A fitted model's guesses for real and hypothetical materials (not simulated directly).

ML-r2SCAN and HSE06 predicts that La2In3HO4F2 (space group P21/m) has an electronic permittivity of 4.94. ML-DFT (r2SCAN) predicts that Rb2In2Sb3 (space group P21/c) has an electronic permittivity by r2SCAN of 9.7. ML-DFT (r2SCAN) predicts that Li3(SO3)(OH) (space group P21/m) has an electronic permittivity of 2.38. ML-r2SCAN and r2SCAN+rVV10 predicts that Y4GaSbS9 (space group Aea2) has an electronic permittivity of 6.89. ML-hybrid DFT (HSE06) predicts that BaY2ZnO5 (space group Immm) has an electronic permittivity of 3.94. ML-hybrid DFT (HSE06) predicts that Rb3SrSc3Ge3S10 (space group P21/c) has an electronic permittivity of 5.42. ML-DFT (r2SCAN) gives GdY7O12 (space group I212121) an electronic permittivity of 3.78. ML-DFT (r2SCAN) gives NaP5 (space group Pnma) an electronic permittivity of 7.87. ML-DFT (r2SCAN) predicts that Zn2AgB2SbWO10 (space group P-1) has an electronic permittivity of 3.98. ML-hybrid DFT (HSE06) gives Ca2Gd(BO3)2Br (space group P1) an electronic permittivity of 3.00. ML-hybrid DFT (HSE06) predicts that KAgHfSeS2 (space group P21/m) has an electronic permittivity of 5.90. ML-DFT (r2SCAN) predicts that LaSiSbO6 (space group P2/m) has an electronic permittivity by r2SCAN of 3.62. ML-hybrid DFT (HSE06) gives Ca3Ag3AsP2 (space group P63/mmc) an electronic permittivity of 11.1. ML-hybrid DFT (HSE06) predicts that LuSc(BO3)2 (space group R-3) has an electronic permittivity of 3.26. ML-DFT (r2SCAN) gives Ca10(PO4)6Te (space group P-3) an electronic permittivity of 3.07. ML-r2SCAN and r2SCAN+rVV10 gives CsSm2CuTe4 (space group Cmcm) an electronic permittivity of 7.99.